Properties predicted by machine learning for materials that may not exist (not first-principles results).

We ran ML-r²SCAN+rVV10 with HSE06 band edges on 1L-ZrNCl on an Ag (111) electrode (remark: this method failed a lab check) and found that its Schottky barrier Φ$_{n}$ is 0.12 eV.
When a Zr$_{6}$Si$_{2}$B(21-30) slab in No. 189 is calculated with ML-DFT (PBEsol), the E$_{surf}$ is 2.17 J/m2.
We ran ML-DFT (r2SCAN) on Zr$_{6}$Rh$_{16}$Si$_{7}$ (zirconium rhodium silicide) in No. 225 and found that its intrinsic resistivity at 300 K is 77 micro-ohm cm.
When CoCu$_{3}$Hg$_{8}$Se$_{16}$ (cobalt copper mercury selenide) in No. 160 is calculated with ML-DFT (r2SCAN), the estimated energy band gap is 0.00 eV.
We ran ML-r²SCAN+rVV10 on amorphous Nb$_{0.03}$Sb$_{0.64}$S$_{0.33}$ (remark: a learned potential made the glass) and found that its per-atom formation energy is -0.06 eV atom⁻¹.
We ran ML-r²SCAN with HSE06 band edges on YAu in contact with N-terminated diamond (100) (remark: this method failed a lab check) and found that its Schottky barrier Φ$_{n}$ is 3.59 eV.
We ran ML-hybrid DFT (HSE06) on KLiCu2Te2 in C2/m and found that its estimated energy band gap is 1.73 eV.
We ran ML-DFT (r2SCAN) on ZrCoSi$_{3}$ (zirconium cobalt silicide) in No. 65 and found that its ω$_{p}$ is 3.62 eV.
When the point defect Y$_{\mathrm{Cu}}$ in CaYCuSe$_{3}$ (calcium yttrium copper selenide) in No. 63 (in the growth that favours it most) is calculated with ML-r²SCAN+rVV10 with HSE06 band edges (remark: further charges may be stable), the formation energy (E$_{F}$ = E$_{g}$/2) is 3.09 eV.
When SrAgP in P63/mmc is calculated with ML-r²SCAN and r²SCAN+rVV10, the high-frequency dielectric constant is 10.7.
When crystalline AlTa deposited on a-HfO$_{2}$, with 2 interfacial O atoms per nm² is calculated with ML-DFT (r2SCAN) (remark: a learned potential made the glass), the unrelaxed W$_{sep}$ is 3.01 J/m2.
We ran ML-r²SCAN with HSE06 band edges on Ru$_{2}$Si in contact with BAs (110) (remark: this method failed a lab check) and found that its Schottky barrier Φ$_{n}$ is 1.42 eV.